Estimated by a model fitted to DFT

corundum (Al2O3), Sn occupying one Al site immediately neighbouring the Mg_Al substitutional defect / ML-HSE06 / complex binding energy, Mg_Al(-1) + Sn_Al(+1) → Mg_Al–Sn_Al(0) 0.57 eV
wurtzite ZnO (P63mc), Cu substituting for Zn paired with interstitial Cl at nearest-neighbour distance / ML-HSE06 / charge-neutral pair binding energy 1.1 eV
litharge-type SnO, aluminum in place of one tin atom paired with a Be_Sn substitution / estimated HSE06 / binding energy (positive if they attract) (between neutral defects) 0.23 eV
diamond-cubic Ge, Na_i defect and one Ti atom in place of a host Ge atom side by side / ML-predicted HSE06 / binding energy (positive if they attract) (Fermi level at mid-gap) 0.13 eV
InGaZnO4 (P2/m), missing Zn atom beside a P_In substitution, an ordered alloy / ML-HSE06 / fixed-charge binding energy for P_In(+2) + v_Zn(-2) → P_In–v_Zn(0) 1.62 eV
beta-Si3N4 (P63/m), P_Si-Sn_Si pair / surrogate HSE06 / binding energy (positive if they attract) (between neutral defects) 0.45 eV
quartz (SiO2) (P3221), Al occupying one Si site paired with N substituting for O at nearest-neighbour distance / estimated HSE06 / binding energy (attraction positive) for Al_Si(+1) + N_O(+1) → Al_Si–N_O(+2) 2.66 eV
monoclinic HfO2, Mg_Hf-O_i pair / estimated HSE06 / binding energy (positive if they attract) (between neutral defects) 1.41 eV
4H-SiC (P63mc), Ga occupying one Si site as a nearest neighbour of a single N interstitial / ML-HSE06 / binding energy of the complex formed via Ga_Si(0) + N_i(+1) → Ga_Si–N_i(+1) 1.15 eV
c-Si, Fe interstitial and F at an interstitial site on neighbouring sites / ML-HSE06 / fixed-charge binding energy (q = 0) 1 eV
rutile GeO2, N_i defect adjacent to Fe on the Ge sublattice / ML-predicted HSE06 / defect-pair binding energy for Fe_Ge(-1) + N_i(0) → Fe_Ge–N_i(-1) 0.52 eV
monoclinic ZrO2, Ge_Zr-Mn_Zr complex / estimated HSE06 / energy lowering upon pairing, Ge_Zr(0) + Mn_Zr(+1) → Ge_Zr–Mn_Zr(+1) 0.3 eV
bixbyite In2O3 (Ia-3), nearest-neighbour pair of a single In interstitial and F at a site normally held by O / surrogate HSE06 / association energy for F_O(+1) + In_i(+1) + e⁻ → F_O–In_i(+1) -0.07 eV
bulk 2H-MoS2, lanthanum substituting for molybdenum paired with an oxygen atom occupying a sulfur site / ML-estimated HSE06 / complex binding energy, La_Mo(-1) + O_S(0) → La_Mo–O_S(-1) 0.76 eV
wurtzite GaN, B on Ga's site next to interstitial Na / ML-HSE06 / binding energy for E_F pinned at mid-gap 0.26 eV
hafnon, HfSiO4, Mg at a site normally held by Hf in the first coordination shell of B substituting for Si / surrogate HSE06 / binding energy of the pair in charge state 0 1.23 eV